To the reader: each result here is what a machine-learned model estimates the named functional would give, not a calculation or measurement. Some random noise has been added.

The ML-estimated HSE06 binding energy (separated minus paired, all defects neutral) for the F_Si substitutional defect with Sn at a site normally held by Si as its nearest neighbour in silicon is 1.0 eV.
Based on ML-estimated HSE06, the pair binding energy for one Be atom in place of a host Si atom adjacent to an interstitial vanadium atom in Si (remark: all defects neutral) is estimated at 2.2 eV.
The ML-estimated HSE06 value of the binding energy (energy released when two neutral defects form a neutral pair) for a complex of Ta occupying one Ge site and the Se_Ge substitutional defect at nearest-neighbour separation in SiGe is 0.9 eV.
In ML-estimated HSE06, the interstitial trapping energy associated with an extra Zn atom between lattice sites bound to a vacancy whose nearest neighbours include one Zn in Si (remark: all defects neutral) is 4.67 eV.
Using ML-estimated HSE06, we find that the binding energy for Cd substituting for Si and substitutional Cd on the Ge site on neighbouring sites in SiGe, ordered as zinc blende (the real alloy is random) (remark: all defects neutral) is 1.53 eV.
If ML-estimated HSE06 is used for silicon containing the Pd interstitial attached to a single C3V defect, the resulting sequential binding energy (energy with which the preformed neutral cluster holds one further neutral interstitial) is 3.0 eV.
According to ML-estimated HSE06, the cumulative binding energy for the BeTe2V complex in silicon (remark: all defects neutral) equals 7.4 eV.
With exchange and correlation described by ML-estimated HSE06, the trapping energy (energy released when the neutral cluster binds one more neutral interstitial) for Si containing interstitial Pt attached to the vacancy-dopant cluster Ga3V is 3.5 eV.
In this work, the total binding energy (neutral cluster relative to all its separate neutral parts, positive if bound) for a vacancy decorated with one Sn and one Si on adjacent substitutional sites in Ge at the ML-estimated HSE06 level is 1.18 eV.
Property: neutral complex binding energy; system: one Fe atom in place of a host Ge atom in the first coordination shell of the Sr_Si substitutional defect in SiGe; ML-estimated HSE06 value: about 1.8 eV.
